Predictions of a model fitted to DFT (not calculations).

When K2NaVBr6 (space group Fm-3m) is calculated with ML-r2SCAN+U, the effective mass of a hole (m*h) is 4.2 mₑ.

We ran ML-r2SCAN+rVV10 with HSE06 band edges on the tetragonal Zr2Ni (211)/monoclinic Zn2V2O7 (110) interface (remark: this method failed a lab check) and found that its ΦBn is 0.26 eV.

When the Sb–Mg antisite pair in Mg2 Sb2 Sr1 (space group No. 62) (charge: 0) is calculated with ML-r2SCAN+rVV10, the E_f (close antisite pair) is 3.45 eV.

When H6 Ir1 Ni2 (space group No. 12) is calculated with ML-r2SCAN+rVV10, the predicted VBM–CBM gap is 0.00 eV.